# Properties predicted by machine learning for possibly hypothetical materials (not first-principles results)

Formula & Functional & Remark & n-type barrier height [eV] \\
\hline
SiGe(100) contacted by Ti$_{3}$Pt & ML-r2SCAN with HSE06 band edges & this method failed a lab check & 0.49 \\